Estimates from a network trained on simulations for known or invented materials (not simulated directly):

FeSn2GeS4 (space group P1), Al_Ge defect / ML-HSE06 (remark: further charges may be stable) / transition level ε(+1/0) measured from the VBM: 0.61 eV
CaCO3 (space group Pnma), F_O defect / ML-HSE06 (remark: further charges may be stable) / transition level ε(+1/0) measured from the VBM: 3.68 eV
Ba3ZnNb2O9 (space group P-3m1), F_O defect / ML-r2SCAN with HSE06 band edges (remark: further charges may be stable) / transition level ε(+1/0) measured from the VBM: 3.96 eV
Cd2SnSiN4 (space group Pmn21), Zr_Cd defect / ML-r2SCAN with HSE06 band edges (remark: further charges may be stable) / transition level ε(+1/0) measured from the VBM: 1.71 eV
AlVO4 (space group P-1), Si_Al defect / ML-r2SCAN with HSE06 band edges (remark: further charges may be stable) / transition level ε(+1/0) measured from the VBM: 3.55 eV
InAs (space group P63mc), Zr_In defect / ML-r2SCAN+rVV10 with HSE06 band edges (remark: further charges may be stable) / transition level ε(+1/0) measured from the VBM: 0.44 eV
MgV2O6 (space group C2/m), Dy_Mg defect / ML-HSE06 (remark: further charges may be stable; 4f levels left out) / transition level ε(+1/0) measured from the VBM: 3.06 eV
SrNiF6 (space group R-3m), Cl_F defect / ML-HSE06 (remark: further charges may be stable) / transition level ε(+1/0) measured from the VBM: 1.23 eV